Properties predicted by machine learning for real and hypothetical materials (not simulated directly).

Calculations on NiTiU [Pnma] with ML-GGA-PBEsol yield an incompressibility of 143 GPa.
With ML-r2SCAN+rVV10, we obtain for N4RbReTi(001) [Cm] an ionization potential of 3.90 eV.
Calculations on Ga2SeTe3(103) [Immm] with ML-RPBE yield a surface energy γ of 0.03 J m⁻².
Calculations on Ag2HgS2Se2Si [Fmm2] with ML-r2SCAN+rVV10 yield a hole effective mass of 0.84 mₑ.
With ML-r2SCAN with hybrid band edges, we obtain for the Sr0.7Nb0.3O1.45/GaN interface (remark: a learned potential made the glass; this method failed a lab check) an electron barrier from GaN into Sr0.7Nb0.3O1.45 of 1.54 eV.
With ML-BEEF-vdW, on RPBE's structures, we obtain for Ga3N4Sc(01-11) [P3m1] an adsorption energy ΔE_H calculated with the BEEF-vdW functional of -0.50 eV.
Calculations on crystalline W3TaN4 on amorphous HfO2 with ML-r2SCAN meta-GGA (remark: a learned potential made the glass) yield an unrelaxed Wad of 1.36 J m⁻².
With ML-HSE06 hybrid DFT, we obtain for As20Ca15Cu2V3 [P2/m] an estimated energy gap of 0.00 eV.